These calculated values have been blurred a little, so none is exact

InP, O interstitial [0], zinc-blende by approximate HSE06 -> long-range migration barrier (in all three dimensions) 2.19 eV
YF3 in Pnma, Hf(i) [+2], orthorhombic by approximate r2SCAN (remark: At the highest saddle the closed shell isn't the lowest electronic state) -> hopping barrier for long-range diffusion (along [0 1 0]) 1.57 eV
C in Fd-3m, interstitially diffusing Br [-1], diamond-cubic by approximate HSE06 (remark: r2SCAN's barrier changed by +0.36 eV from the smaller supercell to the larger, so it may not be converged in the cell's size) -> migration barrier (in all three dimensions) 5.51 eV
zinc-blende CdTe, interstitial O with charge -2 by approximate r2SCAN (remark: The lowest form's or the saddle's largest moves, in the smaller cell and then in HSE06, add up to over 0.8 Å, so HSE06's value is less sure) -> long-range migration barrier (in all three dimensions) 1.37 eV
ZnSe in F-43m, interstitial bromine diffusion, zinc-blende, charge -1 by approximate r2SCAN -> rate-limiting migration barrier (in all three dimensions) 0.18 eV
Au in Fm-3m, interstitial O atoms, fcc by approximate r2SCAN -> migration enthalpy (in all three dimensions) 0.35 eV
wurtzite GaN, +3 state of mobile interstitial Sb by approximate r2SCAN (remark: In r2SCAN another form that isn't compact lies up to 0.1 eV below the one that the barrier counts from) -> diffusion barrier (within the (0 0 1) plane) 1.75 eV
In2O3, interstitial Li atom in the +1 charge state, bixbyite by approximate r2SCAN -> migration barrier (in all three dimensions) 0.33 eV
zinc-blende GaAs, K interstitial carrying total charge +1 by approximate HSE06 -> activation energy for migration (in all three dimensions) 1.58 eV
Al2O3 in R-3c, Cl migration by the interstitial mechanism, corundum, charge -1 by approximate HSE06 (remark: In r2SCAN a form with the displaced host atom further from the guest, or the host further rearranged, lies up to 0.2 eV below the lowest compact form; The r2SCAN search in 270 sites also met a path whose top is at only about 0.8 eV) -> migration energy (in all three dimensions) 1.27 eV
zinc-blende BAs, mobile interstitial Mg in the +2 charge state by approximate r2SCAN -> migration barrier (in all three dimensions) 1.97 eV
BN in F-43m, Ti(B) diffusing via V(B) [-2], zinc-blende by approximate r2SCAN -> migration barrier (in all three dimensions) 4.96 eV